Estimates for ideal, clean interfaces

compound	method	remark	result
Ti2AlN(0001)/YCo5(10-10) stack	ML-predicted r2SCAN+rVV10	-	ideal work of separation (W_sep) 5.32 J/m2
Ca(001) on InTaO4(−111) (wolframite structure)	ML-predicted r2SCAN+rVV10	this method failed a lab check: a work of adhesion's change between two substrates	separation work 2.65 J/m2
lanthanum fluorosulfide (001)/lithium fluoride (100) stack	ML-predicted r2SCAN+rVV10	-	ideal work of separation (W_sep) 0.25 J/m2
P-4m2 AlInP2(112) [zincblende (110)] on Fm-3m LiBr(100)	ML-predicted r2SCAN+rVV10	-	ideal work of separation (W_sep) 0.27 J/m2
neodymium antimonide (100)/ruthenium dioxide (101) stack	ML-predicted r2SCAN+rVV10	-	ideal work of separation (W_sep) 2.09 J/m2
ThNi2(0001)/tetragonal molybdenum dioxide (001) stack	ML-predicted r2SCAN+rVV10	-	ideal work of separation (W_sep) 2.7 J/m2
YGe(001)/vanadium aluminum carbide (10-10) stack	ML-predicted r2SCAN+rVV10	-	ideal work of separation (W_sep) 1.59 J/m2
nickel carbide (01-12)/ditantalum silicide (112) stack	ML-predicted r2SCAN+rVV10	-	ideal work of separation (W_sep) 5.45 J/m2
cerium(001) bonded to zinc oxide (10−10)	ML-predicted r2SCAN+rVV10	this method failed a lab check: a work of adhesion's change between two substrates	separation work 2.19 J/m2
Sr3As4(010)/indium nitride (11-20) stack	ML-predicted r2SCAN+rVV10	-	ideal work of separation (W_sep) 0.95 J/m2
P-3m1 MgI2(01-11) on P63mc CdSe(0001)A	ML-predicted r2SCAN+rVV10	-	ideal work of separation (W_sep) 0.38 J/m2
potassium niobate (010)/cubic lead titanate (110) stack	ML-predicted r2SCAN+rVV10	-	ideal work of separation (W_sep) 2.53 J/m2